Estimated by a model fitted to DFT

crystal & space group & system & theory & migration energy [eV] \\
\hline
GaAs & F-43m & chromium migration by the interstitial mechanism, zinc-blende, charge 0 & estimated HSE06 & 0.57 \\
HfO2 & P21/c & interstitial W diffusion, monoclinic, charge +3 & estimated r2SCAN & 2.81 \\